# Properties predicted by machine learning for real and hypothetical materials

When F-43m SiC(111)B on Fd-3m Ge(111) is calculated with ML-r2SCAN+rVV10 with HSE06 band edges, the valence band step from Ge to SiC is -1.58 eV.
We ran ML-r2SCAN+rVV10 with HSE06 band edges on Nd2O2Te(101) on top of CuInSe2(101) (remark: 4f levels left out) and found that its valence band step from CuInSe2 to Nd2O2Te is 0.57 eV.
When MgSiAs2(100) on top of Ca2Si(100) is calculated with ML-r2SCAN+rVV10 with HSE06 band edges, the valence band step from Ca2Si to MgSiAs2 is -0.71 eV.
When LiC(011) on top of ZnRh2O4(110), lattice match 2 is calculated with ML-r2SCAN+rVV10 with HSE06 band edges, the valence band step from ZnRh2O4 to LiC is -1.52 eV.
When CuAlTe2(110) on top of BaHBr(101) is calculated with ML-r2SCAN+rVV10 with HSE06 band edges, the valence band step from BaHBr to CuAlTe2 is 1.98 eV.
We ran ML-r2SCAN+rVV10 with HSE06 band edges on BaSrTi2O6(100) [perovskite (110)] on top of Mg2V2O7(001) and found that its valence band step from Mg2V2O7 to BaSrTi2O6 is 0.78 eV.
We ran ML-r2SCAN+rVV10 with HSE06 band edges on BaSnO3(110) on top of Ba2TiO4(001) and found that its valence band step from Ba2TiO4 to BaSnO3 is -0.79 eV.
We ran ML-r2SCAN+rVV10 with HSE06 band edges on Cu3AsS4(010) on top of CaPtO3(010) and found that its valence band step from CaPtO3 to Cu3AsS4 is 0.45 eV.
We ran ML-r2SCAN+rVV10 with HSE06 band edges on SmSI(0001) on top of SnO2(101) (remark: 4f levels left out) and found that its valence band step from SnO2 to SmSI is 1.51 eV.
We ran ML-r2SCAN+rVV10 with HSE06 band edges on cubic CdS(111)A on top of KAs(010) and found that its valence band step from KAs to CdS is -1.73 eV.
We ran ML-r2SCAN+rVV10 with HSE06 band edges on LiH(100) on top of cubic CdSe(110) and found that its valence band step from CdSe to LiH is -0.41 eV.
We ran ML-r2SCAN+rVV10 with HSE06 band edges on Pbca ZnAs(010) on Pnma LaGaO3(100) and found that its valence band step from LaGaO3 to ZnAs is 3.53 eV.
We ran ML-r2SCAN+rVV10 with HSE06 band edges on P(010) on top of ScTaO4(11-1) and found that its valence band step from ScTaO4 to P is 3.69 eV.
When ThOSe(001) on top of Bi2O2Se(101) is calculated with ML-r2SCAN+rVV10 with HSE06 band edges, the valence band step from Bi2O2Se to ThOSe is -1.00 eV.
When 4H SiC(11-20) on Fd-3m Ge(100) is calculated with ML-r2SCAN+rVV10 with HSE06 band edges, the valence band step from Ge to SiC is -1.64 eV.
When Ba2SnO4(001) on top of BaZrO3(100) is calculated with ML-r2SCAN+rVV10 with HSE06 band edges, the valence band step from BaZrO3 to Ba2SnO4 is -0.05 eV.
We ran ML-r2SCAN+rVV10 with HSE06 band edges on SrGa4O7(100) on top of LaNbO4(22-1) and found that its valence band step from LaNbO4 to SrGa4O7 is 0.16 eV.
We ran ML-r2SCAN+rVV10 with HSE06 band edges on Cmce KO(010) on I-4 ZnGa2Te4(100) and found that its valence band step from ZnGa2Te4 to KO is 0.13 eV.
When Er2O2Se(0001) on top of polar orthorhombic ZrO2(210) is calculated with ML-r2SCAN+rVV10 with HSE06 band edges (remark: 4f levels left out), the valence band step from ZrO2 to Er2O2Se is 2.42 eV.
We ran ML-r2SCAN+rVV10 with HSE06 band edges on Fm-3m CaO(100) on Fd-3m Si(100), fit 2 and found that its valence band step from Si to CaO is -3.12 eV.
When MgI2(0001) on top of ZnO(11-20) is calculated with ML-r2SCAN+rVV10 with HSE06 band edges, the valence band step from ZnO to MgI2 is -0.08 eV.
When CdTe(110) on top of TbN(100) is calculated with ML-r2SCAN+rVV10 with HSE06 band edges (remark: 4f levels left out), the valence band step from TbN to CdTe is -0.29 eV.
We ran ML-r2SCAN+rVV10 with HSE06 band edges on CsBr(110) on top of SrBiO3(010) and found that its valence band step from SrBiO3 to CsBr is -2.04 eV.
When F-43m ZnSe(110) on R-3m CuGaO2(01-12) is calculated with ML-r2SCAN+rVV10 with HSE06 band edges, the valence band step from CuGaO2 to ZnSe is 0.01 eV.